These calculated values have been blurred a little, so none is exact.

With approximate r2SCAN+rVV10 with HSE06 band edges, the valence-band offset (Bi2Te2S minus HfS2) for HfS2/Bi2Te2S bilayer (remark: this method failed a lab check: barrier for holes) is about 1.33 eV.
For a system consisting of LaOI on BiOCl (remark: this method failed a lab check: barrier for holes), the approximate r2SCAN+rVV10 with HSE06 band edges valence-band offset (BiOCl minus LaOI) is about -0.91 eV.
[approximate r2SCAN+rVV10 with HSE06 band edges] The valence-band offset (SnSe minus InSe) for InSe/SnSe bilayer (remark: this method failed a lab check: barrier for holes) is about 1.44 eV.
Based on approximate r2SCAN+rVV10 with HSE06 band edges, the valence-band offset (In2Se3-oct minus MoSeS) for MoSeS/In2Se3-oct bilayer (remark: this method failed a lab check: barrier for holes) is estimated at about -0.52 eV.
Turning to HfS2/SbI3 bilayer (remark: this method failed a lab check: barrier for holes), the approximate r2SCAN+rVV10 with HSE06 band edges valence-band offset (SbI3 minus HfS2) amounts to about 0.61 eV.
[approximate r2SCAN+rVV10 with HSE06 band edges] The valence-band offset (WS2 minus WSTe) for WSTe/WS2 bilayer (remark: this method failed a lab check: barrier for holes) is -1.43 eV.
Result for TeO2/GaS bilayer (remark: this method failed a lab check: barrier for holes), approximate r2SCAN+rVV10 with HSE06 band edges level, valence-band offset (GaS minus TeO2): 0.27 eV.
The approximate r2SCAN+rVV10 with HSE06 band edges functional places the valence-band offset (Mo0.75W0.25Se2 minus ZrSe2) for ZrSe2/W0.25Mo0.75Se2 bilayer (remark: this method failed a lab check: barrier for holes) at about 0.26 eV.
Here the valence-band offset (SnSe2 minus ScOBr) for ScOBr/SnSe2 bilayer (remark: this method failed a lab check: barrier for holes) is given by approximate r2SCAN+rVV10 with HSE06 band edges as 2.16 eV.
At the approximate r2SCAN+rVV10 with HSE06 band edges level, the valence-band offset (ZrS2 minus WSeS) for WSeS/ZrS2 bilayer (remark: this method failed a lab check: barrier for holes) is about -1.20 eV.
